Properties predicted by machine learning

| compound | symmetry | functional | compression modulus [GPa] |
|---|---|---|---|
| triclinic Y3Ti2CoO6 | P-1 | ML-r2SCAN+U+rVV10 | 149 |
| Ba2SnSi2O8 | P4bm | ML-r2SCAN+U | 84 |
| monoclinic Hg2WMoO8 | Pc | ML-r²SCAN | 58 |
| tetragonal Sb2Te14Pt7Rh | P4/mmm | ML-r²SCAN | 68 |